* film of InP3 on AlN(000-1): ML-r2SCAN with HSE06 band edges (remark: this method failed a lab check) E_c − E_F at the interface 2.1 eV